Surrogate-model predictions

{"formula": "4H-SiC", "case": "diffusion of the Bi_Si-v_Si complex, neutral", "xc": "ML-estimated DFT-HSE06", "migration barrier [eV]": 5.7}
{"formula": "hexagonal La2O3", "case": "interstitial bromine diffusion, -1 charge state", "xc": "ML-DFT-r2SCAN", "migration barrier [eV]": 0.9}